{"formula": "SnF2", "sg": "Pnma, #62", "xc": "ML-r2SCAN and r2SCAN+rVV10", "ionic permittivity": 30}
{"formula": "KHoMo2O8", "sg": "Pbcn, #60", "xc": "ML-DFT (r2SCAN)", "ionic permittivity": 6}
{"formula": "LaRhUO6", "sg": "P-31c, #163", "xc": "ML-DFT (r2SCAN)", "ionic permittivity": 13}
{"formula": "WIrO4", "sg": "I4122, #98", "xc": "ML-r2SCAN+U and HSE06", "ionic permittivity": 10}
{"formula": "ZnGa2SiAs4", "sg": "I-42m, #121", "xc": "ML-r2SCAN and r2SCAN+rVV10", "ionic permittivity": 1.8}
{"formula": "Ba2Gd(BO3)2Br", "sg": "P21/m, #11", "xc": "ML-r2SCAN and HSE06", "ionic permittivity": 8}
{"formula": "LiInV2O7", "sg": "P21, #4", "xc": "ML-DFT (r2SCAN)", "ionic permittivity": 6}
{"formula": "Sr2Hf4O9F2", "sg": "C2/m, #12", "xc": "ML-DFT (r2SCAN)", "ionic permittivity": 13}